Surrogate-model predictions

formula & functional & remark & work of separation [J/m2] \\
\hline
MgTe$_2$ (100) with a NbAs (001) overlayer & ML-predicted r²SCAN+rVV10 & this method failed a lab check: work of separation & 2 \\
Sr$_2$SnS$_4$ (010) with a ZrB$_{12}$ (110) overlayer & ML-predicted r²SCAN+rVV10 & this method failed a lab check: work of separation & 1.2 \\